{"formula": "PtNi2O4", "sg": "Pbam, no. 55", "xc": "ML-r2SCAN+U shifted to the HSE06 gap", "direct absorption coefficient at 589 nm [per μm]": 0.0}
{"formula": "BaCsBF6", "sg": "Imma, no. 74", "xc": "ML-r2SCAN shifted to the HSE06 gap", "direct absorption coefficient at 589 nm [per μm]": 0.0}
{"formula": "Hf3Li8Te3O24", "sg": "R3, no. 146", "xc": "ML-r2SCAN+rVV10 shifted to the HSE06 gap", "direct absorption coefficient at 589 nm [per μm]": 0.0}
{"formula": "KGdW2O8", "sg": "I-4", "xc": "ML-r2SCAN shifted to the HSE06 gap", "direct absorption coefficient at 589 nm [per μm]": 0.0}
{"formula": "InTa3Mg2Te4O6", "sg": "C2/c, no. 15", "xc": "ML-r2SCAN shifted to the HSE06 gap", "direct absorption coefficient at 589 nm [per μm]": 8.1}
{"formula": "Cu8Ge8O7N8S", "sg": "Cm", "xc": "ML-r2SCAN shifted to the HSE06 gap", "direct absorption coefficient at 589 nm [per μm]": 0.1}
{"formula": "Cr3V2Sc3MgCaS16", "sg": "R3m, no. 160", "xc": "ML-r2SCAN shifted to the HSE06 gap", "direct absorption coefficient at 589 nm [per μm]": 15.2}
{"formula": "InAlMgSe3", "sg": "Cmcm, no. 63", "xc": "ML-r2SCAN+rVV10 shifted to the HSE06 gap", "direct absorption coefficient at 589 nm [per μm]": 0.1}
{"formula": "MgCs2GeO4", "sg": "I-4, no. 82", "xc": "ML-r2SCAN shifted to the HSE06 gap", "direct absorption coefficient at 589 nm [per μm]": 0.0}
{"formula": "NbAgTl2S4", "sg": "Fddd, no. 70", "xc": "ML-r2SCAN+rVV10 shifted to the HSE06 gap", "direct absorption coefficient at 589 nm [per μm]": 0.0}
{"formula": "KCuRhF6", "sg": "P42nm", "xc": "ML-r2SCAN+U shifted to the HSE06 gap", "direct absorption coefficient at 589 nm [per μm]": 0.0}
{"formula": "C8H14N4O4", "sg": "Pm-3m", "xc": "ML-r2SCAN+rVV10 shifted to the HSE06 gap", "direct absorption coefficient at 589 nm [per μm]": 0.0}